Estimated by a model fitted to DFT

| crystal | theory | remark | ideal work of separation [J/m²] |
|---|---|---|---|
| monoclinic Pd5B2(100) covered by hexagonal ZrB2(11-20) | estimated r²SCAN+rVV10 | - | 3.68 |
| B2 TbMg(100) covered by hexagonal WC(11-20) | estimated r²SCAN+rVV10 | - | 3.51 |
| fcc Pt(100) covered by hexagonal Nb2GaC(0001) | estimated r²SCAN+rVV10 | - | 6.48 |
| orthorhombic Ca2Ga2O5(010) covered by hexagonal Dy(10-10) | estimated r²SCAN+rVV10 | this method failed a lab check: work of separation | 3.02 |
| cubic SrTe(100) covered by tetragonal MoSi2(001) | estimated r²SCAN+rVV10 | this method failed a lab check: work of separation | 0.72 |
| CuZn(110) deposited on Si-terminated caesium chloride-structured RuSi(111) | estimated r²SCAN+rVV10 | this method has passed no lab check, and failed one on pairs that react | 2.63 |
| cubic ZnS(110) covered by trigonal CdAs2O6(10-11) | estimated r²SCAN+rVV10 | - | 0.31 |
| P4/nmm HfSiS(001) on R32 Ni3S2(10-11) | estimated r²SCAN+rVV10 | - | 0.7 |
| hexagonal Ru(0001) covered by tetragonal Nb3Si(110) | estimated r²SCAN+rVV10 | - | 5.52 |
| antifluorite K2S(111) covered by hexagonal Ta5N6(0001) | estimated r²SCAN+rVV10 | this method failed a lab check: work of separation | 1.99 |
| I-4 Cu2ZnGeTe4(100) on Fm-3m CaS(100) | estimated r²SCAN+rVV10 | - | 0.22 |
| tetragonal CrO2(110) covered by WC-type MoP(0001) | estimated r²SCAN+rVV10 | - | 3.41 |
| tetragonal Ta4N5(100) covered by orthorhombic IrSi(011) | estimated r²SCAN+rVV10 | - | 2.27 |
| M'-GdTaO4(010) covered by rhombohedral NaYS2(0001) | estimated r²SCAN+rVV10 | - | 0.41 |
| P3121 IrGe4(10-10) on P-3m1 CaCd2P2(10-11) | estimated r²SCAN+rVV10 | this method failed a lab check: work of separation | 1.21 |
| Fd-3m ZrW2(111) on Fm-3m KBr(100) | estimated r²SCAN+rVV10 | this method failed a lab check: work of separation | 0.73 |
| orthorhombic PtGeSe(010) covered by CrB-type NiB(010) | estimated r²SCAN+rVV10 | this method failed a lab check: work of separation | 1.38 |
| trigonal Ta2C(01-11) covered by orthorhombic PtGe(101) | estimated r²SCAN+rVV10 | - | 3.09 |
| trigonal BaSb2O6(11-20) covered by hexagonal Ti(10-10) | estimated r²SCAN+rVV10 | this method failed a lab check: work of separation | 5.03 |
| bcc Mo(110) covered by tetragonal Ta2Si(211) | estimated r²SCAN+rVV10 | - | 5.48 |
| Pt3Sn(111) deposited on orthorhombic perovskite-structured SrSnO3(001) | estimated r²SCAN+rVV10 | this method failed a lab check: a work of adhesion's change between two substrates | 1.43 |
| cubic Si(111) covered by monoclinic Pt5Se4(001) | estimated r²SCAN+rVV10 | this method failed a lab check: work of separation | 1.98 |
| I4/mcm Hf2Si(001) on P42/mnm SnO2(110) | estimated r²SCAN+rVV10 | this method failed a lab check: work of separation | 3.56 |
| monoclinic Pt5Se4(001) covered by orthorhombic PtGe2(101) | estimated r²SCAN+rVV10 | - | 1.33 |
| TaN(10-10) (P-62m) covered by body-centered tetragonal In(110) | estimated r²SCAN+rVV10 | - | 2.42 |
| P4/nmm SrHCl(001) on Pnma SrHfO3(010) | estimated r²SCAN+rVV10 | - | 0.74 |
| trigonal NiTe2(0001) covered by cubic Yb(110) | estimated r²SCAN+rVV10 | - | 2.07 |
| tetragonal La2O2Te(102) covered by tetragonal MgSiAs2(110) | estimated r²SCAN+rVV10 | - | 0.85 |
| rhombohedral GeTe(11-20) covered by monoclinic Ba2ZnO3(010) | estimated r²SCAN+rVV10 | - | 0.51 |
| rhombohedral BaTiO3(11-20) covered by cubic BaNbO3(110) | estimated r²SCAN+rVV10 | this method failed a lab check: work of separation | 3.28 |
| antifluorite K2Te(111) covered by trigonal AlPO4(0001) | estimated r²SCAN+rVV10 | - | 1.15 |
| Pm-3m Fe4N(111) on R-3m KLaTe2(0001) | estimated r²SCAN+rVV10 | this method failed a lab check: work of separation | 0.37 |